A fitted model's guesses (not simulated directly):

With ML-r²SCAN with HSE06's shift, we obtain for a-Sb–Te–Se (34 at.% Sb, 9 at.% Te and 57 at.% Se) (remark: a learned potential made the glass; this method failed a lab check) a predicted Tauc gap of 1.1 eV.

With ML-r²SCAN with HSE06's shift, we obtain for amorphous La78Ni22 oxide (remark: a learned potential made the glass; this method failed a lab check) a predicted Tauc gap of 4.2 eV.

With ML-r²SCAN with HSE06's shift, we obtain for amorphous P57Ti43 oxide (remark: a learned potential made the glass; this method failed a lab check) a predicted Tauc gap of 4.2 eV.

Calculations on a-Ge–As–Te–Se (11 at.% Ge, 19 at.% As, 40 at.% Te and 30 at.% Se) with ML-r²SCAN with HSE06's shift (remark: a learned potential made the glass; this method failed a lab check) yield a predicted Tauc gap of 1.0 eV.

Calculations on a-Ga–Si–Se–S (5 at.% Ga, 34 at.% Si, 54 at.% Se and 7 at.% S) with ML-r²SCAN with HSE06's shift (remark: a learned potential made the glass; this method failed a lab check) yield a predicted Tauc gap of 2.4 eV.

With ML-r²SCAN with HSE06's shift, we obtain for a-Zn0.5Ge0.24W0.21Al0.05Ox (remark: a learned potential made the glass; this method failed a lab check) a predicted Tauc gap of 4.1 eV.

With ML-r²SCAN with HSE06's shift, we obtain for amorphous B36Zn33Si31 oxide (remark: a learned potential made the glass; this method failed a lab check) a predicted Tauc gap of 4.9 eV.

With ML-r²SCAN with HSE06's shift, we obtain for amorphous Sb29Se66Ga5 (remark: a learned potential made the glass; this method failed a lab check) a predicted Tauc gap of 1.2 eV.

With ML-r²SCAN with HSE06's shift, we obtain for a-W0.38Ge0.27Si0.21Ta0.14Ox (remark: a learned potential made the glass; this method failed a lab check) a predicted Tauc gap of 4.4 eV.

With ML-r²SCAN with HSE06's shift, we obtain for a-Si0.46Al0.43Ca0.11Ox (remark: a learned potential made the glass; this method failed a lab check) a predicted Tauc gap of 6.4 eV.

With ML-r²SCAN with HSE06's shift, we obtain for a-B0.38Al0.28Ca0.18Zn0.16Ox (remark: a learned potential made the glass; this method failed a lab check) a predicted Tauc gap of 5.2 eV.

Calculations on a-Ti0.48Hf0.2Pb0.19Bi0.13Ox with ML-r²SCAN with HSE06's shift (remark: a learned potential made the glass; this method failed a lab check) yield a predicted Tauc gap of 3.7 eV.